Values estimated by a neural network for real and hypothetical materials (not simulated directly).

With ML-HSE06 + SOC, we obtain for the GaSb/Ge heterojunction, pseudomorphic on Si$_{0.625}$Ge$_{0.375}$(001) (remark: this method failed a lab check) a ΔE$_c$ (Ge relative to GaSb) of 0.03 eV.

Calculations on the Zn$_{0.9375}$Cd$_{0.0625}$S$_{0.1875}$Se$_{0.8125}$/Al$_x$Ga$_{1-x}$As (x = 0.5625) heterojunction, pseudomorphic on Ge(110) with ML-HSE06 + SOC (remark: this method failed a lab check) yield a ΔE$_c$ (Al$_{0.5625}$Ga$_{0.4375}$As relative to Zn$_{0.9375}$Cd$_{0.0625}$S$_{0.1875}$Se$_{0.8125}$) of 0.42 eV.

With ML-HSE06 + SOC, we obtain for the Hg$_x$Zn$_{1-x}$Se (x = 0.6875)/InAs$_{1-x}$Sb$_x$ (x = 0.125) heterojunction, pseudomorphic on GaSb(110) (remark: this method failed a lab check) a ΔE$_c$ (InAs$_{0.875}$Sb$_{0.125}$ relative to Hg$_{0.6875}$Zn$_{0.3125}$Se) of 0.33 eV.

Calculations on the GaAs/In$_x$Ga$_{1-x}$P (x = 0.5625) heterojunction, pseudomorphic on GaAs$_{0.19}$P$_{0.81}$(110) with ML-HSE06 + SOC (remark: this method failed a lab check) yield a ΔE$_c$ (In$_{0.5625}$Ga$_{0.4375}$P relative to GaAs) of -0.11 eV.

With ML-HSE06 + SOC, we obtain for Cd0.9375Mg0.0625S/In0.6875Ga0.3125As on InP(001) (remark: this method failed a lab check) a ΔE$_c$ (In$_{0.6875}$Ga$_{0.3125}$As relative to Cd$_{0.9375}$Mg$_{0.0625}$S) of -0.26 eV.

Calculations on the Si$_{0.25}$Ge$_{0.6875}$Sn$_{0.0625}$/Si$_{1-x}$Ge$_x$ (x = 0.875) heterojunction, pseudomorphic on Al$_{0.1875}$Ga$_{0.8125}$P(001) with ML-HSE06 + SOC (remark: this method failed a lab check) yield a ΔE$_c$ (Si$_{0.125}$Ge$_{0.875}$ relative to Si$_{0.25}$Ge$_{0.6875}$Sn$_{0.0625}$) of 0.11 eV.

Calculations on the Zn$_x$Cd$_{1-x}$Se (x = 0.375)/In$_{0.625}$Al$_{0.375}$As$_{0.4375}$P$_{0.5625}$ heterojunction, pseudomorphic on InP(001) with ML-HSE06 + SOC (remark: this method failed a lab check) yield a ΔE$_c$ (In$_{0.625}$Al$_{0.375}$As$_{0.4375}$P$_{0.5625}$ relative to Zn$_{0.375}$Cd$_{0.625}$Se) of 0.46 eV.

Calculations on the Al$_{0.125}$Ga$_{0.875}$As$_{0.4375}$P$_{0.5625}$/In$_{0.125}$Al$_{0.375}$Ga$_{0.5}$As$_{0.75}$Sb$_{0.25}$ heterojunction, pseudomorphic on GaAs$_{0.9375}$Sb$_{0.0625}$(001) with ML-HSE06 + SOC (remark: this method failed a lab check) yield a ΔE$_c$ (In$_{0.125}$Al$_{0.375}$Ga$_{0.5}$As$_{0.75}$Sb$_{0.25}$ relative to Al$_{0.125}$Ga$_{0.875}$As$_{0.4375}$P$_{0.5625}$) of 0.07 eV.

Calculations on the Al$_x$Ga$_{1-x}$As (x = 0.625)/Si heterojunction, pseudomorphic on GaAs(001) with ML-HSE06 + SOC (remark: this method failed a lab check) yield a ΔE$_c$ (Si relative to Al$_{0.625}$Ga$_{0.375}$As) of -0.82 eV.

With ML-HSE06 + SOC, we obtain for the In$_x$Al$_{1-x}$As (x = 0.625)/In$_{0.5}$Al$_{0.125}$Ga$_{0.375}$As heterojunction, pseudomorphic on InP(001) (remark: this method failed a lab check) a ΔE$_c$ (In$_{0.5}$Al$_{0.125}$Ga$_{0.375}$As relative to In$_{0.625}$Al$_{0.375}$As) of -0.23 eV.

With ML-HSE06 + SOC, we obtain for the Cd$_x$Mg$_{1-x}$Te (x = 0.9375)/MgTe heterojunction, pseudomorphic on CdTe(001) (remark: this method failed a lab check) a ΔE$_c$ (MgTe relative to Cd$_{0.9375}$Mg$_{0.0625}$Te) of 0.97 eV.

With ML-HSE06 + SOC, we obtain for the Si$_{0.4375}$Ge$_{0.53125}$Sn$_{0.03125}$/Sn heterojunction, pseudomorphic on Si$_{0.375}$Ge$_{0.625}$(001) (remark: this method failed a lab check) a ΔE$_c$ (Sn relative to Si$_{0.4375}$Ge$_{0.53125}$Sn$_{0.03125}$) of 0.03 eV.

Calculations on the In$_{0.3125}$Al$_{0.6875}$As$_{0.5}$P$_{0.5}$/GaAs$_{1-x}$P$_x$ (x = 0.125) heterojunction, pseudomorphic on GaAs(110) with ML-HSE06 + SOC (remark: this method failed a lab check) yield a ΔE$_c$ (GaAs$_{0.875}$P$_{0.125}$ relative to In$_{0.3125}$Al$_{0.6875}$As$_{0.5}$P$_{0.5}$) of -0.05 eV.

With ML-HSE06 + SOC, we obtain for In0.6875Ga0.3125As/GaAs on GaAs(110) (remark: this method failed a lab check) a ΔE$_c$ (GaAs relative to In$_{0.6875}$Ga$_{0.3125}$As) of 0.42 eV.

With ML-HSE06 + SOC, we obtain for Ge/Si0.6875Ge0.1875Sn0.125 on GaAs(110) (remark: this method failed a lab check) a ΔE$_c$ (Si$_{0.6875}$Ge$_{0.1875}$Sn$_{0.125}$ relative to Ge) of -0.22 eV.

With ML-HSE06 + SOC, we obtain for the In$_{0.25}$Al$_{0.75}$As$_{0.25}$P$_{0.75}$/GaP heterojunction, pseudomorphic on GaP(001) (remark: this method failed a lab check) a ΔE$_c$ (GaP relative to In$_{0.25}$Al$_{0.75}$As$_{0.25}$P$_{0.75}$) of 0.50 eV.

With ML-HSE06 + SOC, we obtain for Al0.0625Ga0.9375As/Zn0.5Mg0.5S0.5Se0.5 on GaAs(001) (remark: this method failed a lab check) a ΔE$_c$ (Zn$_{0.5}$Mg$_{0.5}$S$_{0.5}$Se$_{0.5}$ relative to Al$_{0.0625}$Ga$_{0.9375}$As) of 0.22 eV.

With ML-HSE06 + SOC, we obtain for In0.1875Al0.125Ga0.6875As/AlAs0.9375Sb0.0625 on InP(001) (remark: this method failed a lab check) a ΔE$_c$ (AlAs$_{0.9375}$Sb$_{0.0625}$ relative to In$_{0.1875}$Al$_{0.125}$Ga$_{0.6875}$As) of 0.40 eV.

With ML-HSE06 + SOC, we obtain for the In$_{0.625}$Al$_{0.375}$As$_{0.5625}$Sb$_{0.4375}$/In$_x$Al$_{1-x}$As (x = 0.8125) heterojunction, pseudomorphic on GaSb(001) (remark: this method failed a lab check) a ΔE$_c$ (In$_{0.8125}$Al$_{0.1875}$As relative to In$_{0.625}$Al$_{0.375}$As$_{0.5625}$Sb$_{0.4375}$) of -0.45 eV.

Calculations on the In$_x$Ga$_{1-x}$Sb (x = 0.1875)/In$_{0.5625}$Al$_{0.4375}$As$_{0.9375}$P$_{0.0625}$ heterojunction, pseudomorphic on In$_{0.625}$Ga$_{0.375}$P(001) with ML-HSE06 + SOC (remark: this method failed a lab check) yield a ΔE$_c$ (In$_{0.5625}$Al$_{0.4375}$As$_{0.9375}$P$_{0.0625}$ relative to In$_{0.1875}$Ga$_{0.8125}$Sb) of -0.09 eV.

With ML-HSE06 + SOC, we obtain for GaAs/Hg0.125Zn0.5Mg0.375Se on CdS(110) (remark: this method failed a lab check) a ΔE$_c$ (Hg$_{0.125}$Zn$_{0.5}$Mg$_{0.375}$Se relative to GaAs) of 0.30 eV.

Calculations on the In$_{0.375}$Al$_{0.625}$As$_{0.8125}$P$_{0.1875}$/In$_{0.4375}$Al$_{0.5625}$As$_{0.375}$P$_{0.625}$ heterojunction, pseudomorphic on InAs(001) with ML-HSE06 + SOC (remark: this method failed a lab check) yield a ΔE$_c$ (In$_{0.4375}$Al$_{0.5625}$As$_{0.375}$P$_{0.625}$ relative to In$_{0.375}$Al$_{0.625}$As$_{0.8125}$P$_{0.1875}$) of -0.03 eV.

Calculations on the In$_{0.5625}$Ga$_{0.4375}$As$_{0.125}$P$_{0.875}$/GaAs heterojunction, pseudomorphic on In$_{0.25}$Al$_{0.75}$P(001) with ML-HSE06 + SOC (remark: this method failed a lab check) yield a ΔE$_c$ (GaAs relative to In$_{0.5625}$Ga$_{0.4375}$As$_{0.125}$P$_{0.875}$) of 0.00 eV.

With ML-HSE06 + SOC, we obtain for the CdSe$_{1-x}$Te$_x$ (x = 0.6875)/GaSb heterojunction, pseudomorphic on Al$_{0.3125}$Ga$_{0.6875}$Sb(001) (remark: this method failed a lab check) a ΔE$_c$ (GaSb relative to CdSe$_{0.3125}$Te$_{0.6875}$) of 0.24 eV.

Calculations on the Zn$_x$Cd$_{1-x}$Te (x = 0.0625)/Cd$_x$Mg$_{1-x}$Te (x = 0.5) heterojunction, pseudomorphic on CdTe(110) with ML-HSE06 + SOC (remark: this method failed a lab check) yield a ΔE$_c$ (Cd$_{0.5}$Mg$_{0.5}$Te relative to Zn$_{0.0625}$Cd$_{0.9375}$Te) of 0.44 eV.

With ML-HSE06 + SOC, we obtain for Zn0.25Cd0.75Se/In0.0625Al0.9375As0.4375Sb0.5625 on InP(110) (remark: this method failed a lab check) a ΔE$_c$ (In$_{0.0625}$Al$_{0.9375}$As$_{0.4375}$Sb$_{0.5625}$ relative to Zn$_{0.25}$Cd$_{0.75}$Se) of 0.88 eV.

With ML-HSE06 + SOC, we obtain for the In$_{0.4375}$Ga$_{0.5625}$As$_{0.4375}$Sb$_{0.5625}$/In$_x$Al$_{1-x}$As (x = 0.5625) heterojunction, pseudomorphic on InAs(001) (remark: this method failed a lab check) a ΔE$_c$ (In$_{0.5625}$Al$_{0.4375}$As relative to In$_{0.4375}$Ga$_{0.5625}$As$_{0.4375}$Sb$_{0.5625}$) of 0.12 eV.

With ML-HSE06 + SOC, we obtain for Al0.6875Ga0.3125As/In0.4375Al0.5625As0.375P0.625 on Ge(110) (remark: this method failed a lab check) a ΔE$_c$ (In$_{0.4375}$Al$_{0.5625}$As$_{0.375}$P$_{0.625}$ relative to Al$_{0.6875}$Ga$_{0.3125}$As) of -0.16 eV.

Calculations on the Zn$_{0.0625}$Cd$_{0.4375}$Mg$_{0.5}$Se/GaSb heterojunction, pseudomorphic on GaSb(110) with ML-HSE06 + SOC (remark: this method failed a lab check) yield a ΔE$_c$ (GaSb relative to Zn$_{0.0625}$Cd$_{0.4375}$Mg$_{0.5}$Se) of 0.29 eV.

Calculations on the In$_{0.0625}$Al$_{0.625}$Ga$_{0.3125}$As/Al$_x$Ga$_{1-x}$P (x = 0.125) heterojunction, pseudomorphic on GaAs(001) with ML-HSE06 + SOC (remark: this method failed a lab check) yield a ΔE$_c$ (Al$_{0.125}$Ga$_{0.875}$P relative to In$_{0.0625}$Al$_{0.625}$Ga$_{0.3125}$As) of -0.28 eV.

Calculations on the CdSe/GaSb heterojunction, pseudomorphic on Al$_{0.8125}$Ga$_{0.1875}$Sb(001) with ML-HSE06 + SOC (remark: this method failed a lab check) yield a ΔE$_c$ (GaSb relative to CdSe) of 0.59 eV.

With ML-HSE06 + SOC, we obtain for GaP/In0.4375Ga0.5625P on In0.3125Al0.6875P(001) (remark: this method failed a lab check) a ΔE$_c$ (In$_{0.4375}$Ga$_{0.5625}$P relative to GaP) of 0.17 eV.